Within ML-r²SCAN+rVV10 with HSE06 band edges, monoclinic Ba₂ZnO₃(001) with a tetragonal Tb₂O₂Te(101) overlayer (remark: 4f levels left out) is found to have a VBM of Tb₂O₂Te relative to Ba₂ZnO₃ of 2.37 eV.